According to ML-r²SCAN shifted to the HSE06 gap, Ag₂BeGeO₄ [Pca2₁] has a n at 589 nm of 2.1.